These calculated values have been blurred a little, so none is exact.

Property: energy of segregation to the interface from within Al0.5Ga0.5As; system: Cu as an interstitial at the interface of Al0.5Ga0.5As on GaAs(001) (1.56×10¹⁴ per cm²); approximate DFT (r2SCAN) value: 0.0 eV.
Question: For N substituting for As at the Al0.25Ga0.75As/GaAs(001) heterointerface (1.56×10¹⁴ per cm²), what is the energy of segregation to the interface from within GaAs in approximate hybrid DFT (HSE06)? Answer: -0.41 eV.
For the energy of segregation to the interface from within GaAs for B in place of Al or Ga at the interface of AlAs on GaAs(001) (0.78×10¹⁴ per cm²), the approximate DFT (r2SCAN) value is 0.0 eV.
In approximate DFT (r2SCAN), the energy of segregation to the interface from within AlN associated with Al- or Ga-site Sn at the AlN-on-GaN(0001) interface (0.71×10¹⁴ per cm²) is about -0.1 eV.
The energy of segregation to the interface from within In0.5Al0.5As obtained with approximate DFT (r2SCAN) for Sb substituting for As at the In0.5Al0.5As/In0.5Ga0.5As(001) heterointerface (1.44×10¹⁴ per cm²) is about -0.23 eV.
Approximate DFT (r2SCAN) predicts the energy of segregation to the interface from within In0.5Ga0.5P for interstitial Cu at the In0.5Ga0.5P/GaAs(001) interface (1.56×10¹⁴ per cm²) to be about 0.0 eV.
The predicted energy of segregation to the interface from within GaN for Sb substituting for N at the In0.25Ga0.75N/GaN(0001) heterointerface (0.71×10¹⁴ per cm²), using approximate DFT (r2SCAN), is about -0.83 eV.
The entry for P replacing Ge or Si at the interface between Si0.5Ge0.5 and the Si(001) substrate (1.69×10¹⁴ per cm²) (remark: the alloy is an ordered stand-in) records the approximate hybrid DFT (HSE06) energy of segregation to the interface from within Si0.5Ge0.5 as about -0.19 eV.
Approximate DFT (r2SCAN) energy of segregation to the interface from within Si0.5Ge0.5 for Te replacing Ge or Si at the interface between Si0.5Ge0.5 and the Si(111) substrate (1.95×10¹⁴ per cm²) (remark: the alloy is an ordered stand-in): about -0.13 eV.
For Zn in place of Ge or Si at the interface of Si0.5Ge0.5 on Ge(001) (0.78×10¹⁴ per cm²) (remark: the alloy is an ordered stand-in), we find the approximate DFT (r2SCAN) energy of segregation to the interface from within Si0.5Ge0.5 to be -0.32 eV.
The value we adopt for the approximate hybrid DFT (HSE06) segregation energy from bulk Ge of the Cl interstitial at the interface between Ge and the Si(110) substrate (1.59×10¹⁴ per cm²) (remark: another sort of site lies lower) is about 0.0 eV.
